Crystal & Symmetry & Method & r2SCAN high-frequency relative permittivity \\
\hline
Ca$_3$As$_2$ & P-3m1, No. 164 & ML-r2SCAN & 7.09 \\